Surrogate-model predictions

Sc(0001)/spinel-structured ZnAl2O4(001) by ML-estimated r2SCAN+rVV10 (remark: this method failed a lab check: a work of adhesion's change between two substrates) => ideal work of separation 1.9 J/m²
Al(001)/MnP-structured NiGe(011) by ML-estimated r2SCAN+rVV10 (remark: this method has passed no lab check, and failed one on pairs that react) => ideal work of separation 2 J/m²
IrAs3(100) (Im-3) covered by ZnTe(100) (F-43m) by ML-estimated r2SCAN+rVV10 => ideal work of separation 0.8 J/m²
ScAl3(110) (Pm-3m) covered by MoP(10-10) (P-6m2) by ML-estimated r2SCAN+rVV10 => ideal work of separation 2.8 J/m²
RbF(100) (Fm-3m) covered by RbGeI3(110) (Pm-3m) by ML-estimated r2SCAN+rVV10 => ideal work of separation 0.1 J/m²
YPt3(111) (Pm-3m) covered by Ag(100) (Fm-3m) by ML-estimated r2SCAN+rVV10 => ideal work of separation 2.6 J/m²
Rh2P(110) (Fm-3m) covered by MgB2(10-10) (P6/mmm) by ML-estimated r2SCAN+rVV10 => ideal work of separation 3.6 J/m²
SrHfO3(010) (Pnma) covered by Co2MnAl(100) (Fm-3m) by ML-estimated r2SCAN+rVV10 (remark: this method failed a lab check: work of separation) => ideal work of separation 2.2 J/m²
Au(111) (Fm-3m) covered by Co2MnGa(111) (Fm-3m) by ML-estimated r2SCAN+rVV10 => ideal work of separation 3.2 J/m²
PbSe(111) (Fm-3m) covered by Ni3Ge(111) (Pm-3m) by ML-estimated r2SCAN+rVV10 (remark: this method failed a lab check: work of separation) => ideal work of separation 1 J/m²
AuSn(10-11) (P6_3/mmc) covered by TiB(001) (Pnma) by ML-estimated r2SCAN+rVV10 => ideal work of separation 3.1 J/m²
SnO(001) (P4/nmm) covered by TaAs(001) (I4_1md) by ML-estimated r2SCAN+rVV10 (remark: this method failed a lab check: work of separation) => ideal work of separation 1.9 J/m²
Sm2O2Se(01-11) (P-3m1) covered by SrCaGe(001) (Pnma) by ML-estimated r2SCAN+rVV10 => ideal work of separation 0.9 J/m²
R-3m Sb2Te2Se(0001) on Fm-3m Rb2Se(111) by ML-estimated r2SCAN+rVV10 => ideal work of separation 0.2 J/m²
Cmcm Hf3AlN(001) on P21/c Ba3P14(010) by ML-estimated r2SCAN+rVV10 (remark: this method failed a lab check: work of separation) => ideal work of separation 2.3 J/m²
AuZn(111) (Pm-3m) covered by MnPt(001) (P4/mmm) by ML-estimated r2SCAN+rVV10 => ideal work of separation 3.1 J/m²
Co2MnSi(111) (Fm-3m) covered by LaMg3(111) (Fm-3m) by ML-estimated r2SCAN+rVV10 => ideal work of separation 3.2 J/m²
I4/mmm In(110) on P213 RhSi(111) by ML-estimated r2SCAN+rVV10 => ideal work of separation 2.6 J/m²
NdHg(111) (Pm-3m) covered by Pt3Ge(211) (I4/mcm) by ML-estimated r2SCAN+rVV10 => ideal work of separation 3.4 J/m²
I4/m Ta4N5(100) on I4/mmm Th2N2Te(101) by ML-estimated r2SCAN+rVV10 (remark: this method failed a lab check: work of separation) => ideal work of separation 1.9 J/m²
Zr(0001) on W-ended W2B(001) (CuAl2 structure) by ML-estimated r2SCAN+rVV10 (remark: this method has passed no lab check, and failed one on pairs that react) => ideal work of separation 5 J/m²
NbSb2(20-1) (C2/m) covered by VB2(10-12) (P6/mmm) by ML-estimated r2SCAN+rVV10 => ideal work of separation 2.4 J/m²
B6As(10-11) (R-3m) covered by Mo(100) (Im-3m) by ML-estimated r2SCAN+rVV10 (remark: this method failed a lab check: work of separation) => ideal work of separation 4 J/m²
NbGa3(101) (I4/mmm) covered by Nb4AlC3(0001) (P6_3/mmc) by ML-estimated r2SCAN+rVV10 => ideal work of separation 3.8 J/m²